Output of a DFT surrogate for possibly hypothetical materials:

* Cu15NiB2C6 in Imm2: ML-r2SCAN elastic modulus 166 GPa
* LaIn₄Ga₂Al in R3̄m: ML-r2SCAN elastic modulus 53 GPa
* FeCo₂AlO₆ in P1: ML-r2SCAN+U elastic modulus 286 GPa
* Ni₂AuAlO₄ in P3̄m1: ML-r2SCAN elastic modulus 201 GPa